Estimates, from a fitted model

ML-estimated linear expansion coefficient [10⁻⁶/K]
Cr2P2W2O17 = 12
potassium dysprosium holmium chloride (KDy2HoCl10) = 24
barium gadolinium oxide (BaGd2O4) = 12
CaCu3Fe0.4O12Ti3.6 = 9
Au-Ni-Tm compound Au4NiTm = 14
SbI [No. 12] = 31
cadmium iron hydride (Cd2FeH6) = 23
Mg3In2O6 = 9